Crystal & Space group & Method & Predicted bandgap [eV] \\
\hline
hexagonal BaAl2O4 & P6_3 & ML-r²SCANh & 5.64 \\